Surrogate-model predictions

* rhombohedral LaAlO3, Cl on O's site next to interstitial Fe: surrogate HSE06 binding energy of the pair in charge state +4 -0.35 eV
* sapphire (Al2O3), nearest-neighbor pair of tin replacing an aluminum atom and substitutional lanthanum on the aluminum sublattice: estimated HSE06 binding energy for all-neutral constituents 0.18 eV
* monoclinic HfO2, nearest-neighbor pair of a vacancy on the O site and Hf substituting for O: ML-HSE06 neutral binding energy 1.48 eV
* diamond, Al occupying one C site and Ga on the C sublattice on neighbouring sites: ML-predicted HSE06 binding energy of the 0 complex 2.89 eV